Rough figures, taken from calculations and perturbed at random.

Going by approximate HSE, the metastable (1−/2−) double acceptor level above the valence band for the Mg_Hf–Al_Hf center in monoclinic ordered Hf0.5Zr0.5O2 (Pc, #7, alloy in an ordered configuration) (remark: the host may rearrange around Al_Hf–Mg_Hf(-1)) should be 1.89 eV.
For a system consisting of the Ti_Mg–N_O center in magnesium oxide, the approximate r²SCAN (2+/1+) double donor level above the valence band is about -0.33 eV.
Evaluating the segregation energy relative to the bulk for substitutional B on Si site 1 (1 Ti, 1 Ge and 3 Si neighbors) in plane 1 of the amorphous Ti0.50(Si,Ge)0.50/Si0.5Ge0.5 interface (sample 1) with approximate HSE06+SOC gives -0.5 eV.
The predicted segregation energy normalized by the number of defects for a Σ17(410) grain boundary in Cu with S for its tight atom, using approximate r2SCAN (Ansatz, relaxing), is -1.0 eV.
The E_c − E_F at the interface that approximate r2SCAN+rVV10 with HSE06 band edges assigns to GaSe monolayer/Ni(100) (remark: this method failed a lab check: a barrier's change between two contacts, against spectra) is about 1.0 eV.
Method: approximate r²SCAN; property: impurity segregation energy (interface minus bulk GaN); structure: Al0.25Ga0.75N on GaN(0001) with Cl incorporated interstitially at the interface (at a coverage of 2.85 × 10¹⁴ atoms cm⁻²) (remark: a nearly equal site gives another shift); value: about -0.1 eV.
Note that the approximate r²SCAN peak energy of the highest guest-atom jump for diffusion of the Ca_Y-Va_Y complex in bixbyite yttrium oxide (q=-4) (remark: The guest and the vacancy have formal charges of one sign, so they may repel, and be kept together only by the definition) is about 1.74 eV.
This section concerns Sn-doped a-Hf0.50Si0.50/Si contact sample 3 (dopant on Si site 2, layer 2, coordination: 1 Hf + 4 Si), whose segregation energy relative to the bulk in approximate HSE06+SOC is about -0.24 eV.
When K3Bi(10-11) (P63/mmc) on K2HgO2(101) (I4/mmm) is treated with approximate r2SCAN+rVV10 with HSE06 band edges, the CBO (K3Bi − K2HgO2) is 0.57 eV.
Based on approximate HSE, the (1−/2−) double acceptor level below the conduction band for the Mg_Si defect in beta-silicon nitride is estimated at about 4.62 eV.
For the VBO (MoSi2N4 − ZrNBr) for 1L-ZrNBr/1L-MoSi2N4 (remark: this method failed a lab check: barrier for holes), the approximate r2SCAN+rVV10 with HSE06 band edges value is 1.44 eV.
Estimated CBO (GaAs0.5625Sb0.4375 − Al0.875Ga0.125As0.3125Sb0.6875) for the Al0.875Ga0.125As0.3125Sb0.6875/GaAs1−xSbx (x = 0.4375) heterojunction grown on InP(001) (approximate HSE06+SOC): -0.5 eV.
Result for the Ca_Hf–Al_Hf center in monoclinic hafnium oxide (remark: the host may rearrange around Al_Hf–Ca_Hf(-1)), approximate HSE level, (1−/3−) transition level below the conduction band: about 3.72 eV.
